These calculated values have been blurred a little, so none is exact.

We report the approximate r²SCAN+rVV10 energy per unit area to separate the interface into unrelaxed slabs for ML PdSe2 on an As(01-12) electrode as 0.38 J m⁻².
For As diffusing interstitially in zircon-type hafnium(IV) silicate (I4_1/amd, -1 charge state), the ΔEm ([0 0 1] direction) expected from approximate DFT-r2SCAN is about 0.6 eV.
Within approximate DFT-r2SCAN, the charge-state transition level (2+/−) referenced to the VBM for a Sn substitutional on Ga neighboring a vacant Zn site (SnGa–VZn) in monoclinic InGaZnO4 (indium gallium zinc oxide) (P2/m, an ordered alloy) (remark: the host may rearrange around Sn_Ga–v_Zn(+2); a lower state of Sn_Ga–v_Zn(+2) may be missing) comes to about 0.45 eV.
The short answer is that the approximate DFT-HSE06 complex binding energy for neutral defects (positive = bound) for Al on Si's site next to B on Si's site in HfSiO4 (I41/amd) (remark: Al_Si–B_Si can rearrange into a lower defect) is 0.12 eV.
Entry for magnesium occupying Ge or Si lattice sites at the interface of Si0.5Ge0.5 on (001)-oriented silicon (0.84×10¹⁴ per cm²) (remark: the alloy is an ordered stand-in): approximate DFT-r2SCAN segregation energy E_seg from the Si0.5Ge0.5 interior = about 0.16 eV.
Using approximate DFT-r2SCAN, we find that the migration barrier for 3D diffusion for O diffusing interstitially in fcc metallic silver (Fm-3m) is 0.9 eV.
If you need the metastable charge-state transition level (−/2−) under the CBM for an Al substitutional on Hf neighboring a La substitutional on Hf (AlHf–LaHf) in monoclinic hafnium dioxide (P2_1/c), approximate DFT-HSE06 gives 4.1 eV.
For a system consisting of a C substitutional on O neighboring a Hf substitutional on Zr (CO–HfZr) in monoclinic zirconium oxide (remark: C_O–Hf_Zr(+6) may not be converged), the approximate PBE0 charge-state transition level (6+/4+) referenced to the VBM is about 3.11 eV.
The value we adopt for the approximate DFT-r2SCAN interfacial segregation energy (Si bulk reference) of lead occupying Ge or Si lattice sites at the interface of Si0.5Ge0.5 on (001)-oriented silicon (1.69×10¹⁴ per cm²) (remark: the alloy is an ordered stand-in) is -0.05 eV.
We consider S on C's site next to S on C's site in C (Fd-3m), for which the approximate DFT-HSE06 charge-state transition level (2+/+) referenced to the VBM is about 2.9 eV.
Result for a C substitutional on Si neighboring a Ga substitutional on Si (CSi–GaSi) in low quartz (silicon(IV) oxide), approximate DFT-HSE06 level, complex binding energy for EF = Ev + Eg/2 (positive = bound): 0.1 eV.
Checked the approximate r²SCAN+rVV10 with HSE06 band edges n-type Schottky barrier height for bcc W(110)/tetragonal AlInAs2(001) [zincblende (100)] (remark: this method failed a lab check: a barrier's change between two metals on one substrate) and got about 0.6 eV.
The ΔΦBn for Se for Si in plane 5 (site 1, with 1 Ge and 3 Si as neighbours) at a contact of amorphous Ti0.33(Si,Ge)0.67 on Si0.5Ge0.5, sample 4, according to approximate r²SCAN (VASP, unrelaxed, k points: 4), is about -0.57 eV.
Using approximate DFT-r2SCAN, we find that the segregation free energy at grain boundaries (ΔF_seg) for Ru in Cu at 600 K is -0.36 eV.
The approximate DFT-HSE06 result for the charge-state transition level (0/−) under the CBM of a Li substitutional on Al neighboring a Sc substitutional on Al (LiAl–ScAl) in wurtzite aluminium nitride (P6_3mc) is about 4.05 eV.
